Surrogate-model predictions

Q: What does ML-estimated r2SCAN+rVV10 give for the bismuth disulfide (110) (C2/m)/IGZO(11-20) (R3m) interface?
A: The work of separation is 0.8 J/m².